To the reader: each result here is what a machine-learned model estimates the named functional would give, not a calculation or measurement. Some random noise has been added.

For MoN on Si(100) with N at an interstitial site at the interface (remark: an idealized interface), the ML-r²SCAN energy of segregation (dopant at the optimal interface site minus dopant in the semiconductor) is -1.2 eV.
Note on sodium in an interstitial position next to vanadium in an interstitial position in B3 AlAs: pair binding energy (positive = bound) for neutral pair from neutral constituents with ML-HSE is 0.7 eV.
Applied to an interface holding F at 12.9 atoms per nm² between K(110) and TaN-terminated tungsten carbide-type TaN(10-11) (remark: this method has passed no lab check, and failed one on pairs that react), ML-r2SCAN+rVV10 gives the interfacial work of separation as 0.32 J/m2.
The ML-HSE number for the binding energy of the added interstitial of the Li_i defect attached to a cluster of two C substituted next to a vacancy in diamond-cubic Ge (Fd-3m) (remark: all defects neutral) is about 2.6 eV.
For the defect in diamond cubic Si (Fd-3m) made by adding one W atom in an interstitial position to a vacant site bordered by four S in substitutional positions (remark: all defects neutral), the ML-HSE interstitial-to-cluster binding energy is 0.44 eV.
We consider palladium in an interstitial position complexed with a substitutional phosphorus impurity at the oxygen site in cubic Y2O3 (Ia-3, #206), for which the ML-HSE complex binding energy (neutral defects, positive means attraction) is 4.9 eV.
The segregation energy per dopant atom that ML-r²SCAN assigns to Si at a site normally held by Ge placed at the Zr5Si3-on-Ge(110) interface (remark: an idealized interface) is about 0.0 eV.
Within ML-r2SCAN+rVV10, the work of separation for WO3(001) covered first with 12.0 atoms of H per square nanometre and then with Au(111) (remark: this method failed a lab check: a work of adhesion's change between two substrates) comes to 0.4 J/m2.
For the bulk-to-interface segregation energy for one C atom in an interstitial position at the boundary between Ge(111) and a film of Al (remark: an idealized interface), the ML-r²SCAN value is about -3.4 eV.
In ML-r²SCAN, the interface segregation energy associated with an interstitial Mn atom placed at the MoN-on-Si(100) interface (remark: an idealized interface) is -0.83 eV.
In the ML-r²SCAN description of a single Sc interstitial at the interface of Si(100) with an overlayer of MoN (remark: an idealized interface), the best-site segregation energy (interface minus semiconductor interior) is -2.7 eV.
If you need the relaxed work of separation (cost per unit area of detaching the film, with the impurity on the more favourable face) for Cu(001) on TaB(111) with Si at an areal density of 11.7 nm^-2 between them (remark: not checked against measurements), ML-r²SCAN gives about 2.3 J/m2.
The ML-HSE E<sub>b</sub> for neutral defects (positive = bound) for Ba on Si's site next to interstitial Mn in diamond cubic Si (Fd-3m) is 2.5 eV.
The ML-HSE sequential binding energy (energy with which the preformed neutral cluster holds one further neutral interstitial) for Na at an interstitial site added to a vacancy with three Si on neighbouring lattice sites in diamond-cubic germanium (Fd-3m) is 0.9 eV.
This section concerns the interface between Cu(111) and MoO2(-101) containing 8.6e14 O atoms per square centimetre (remark: this method has passed no lab check, and failed one on pairs that react), whose interfacial work of separation in ML-r2SCAN+rVV10 is about 2.3 J/m2.
[ML-r²SCAN] The minimum segregation energy (interface minus semiconductor interior, at the most favourable site) for a single Zr interstitial placed at the Er-on-Si(110) interface (remark: an idealized interface) is -2.7 eV.
The ML-r²SCAN data give the solute segregation energy (energy with the dopant at its preferred interface site less that with it in the semiconductor) for the Cd/Si(100) heterointerface hosting a single Mg atom replacing Si (remark: an idealized interface) as -2.3 eV.
The ML-r²SCAN result for the relaxed work of separation (cost per unit area of detaching the film, with the impurity on the more favourable face) of RuAl(110)/polar orthorhombic hafnia-type HfO2(210) with O at a coverage of 3/4 ML between film and substrate (remark: not checked against measurements) is about 1.9 J/m2.
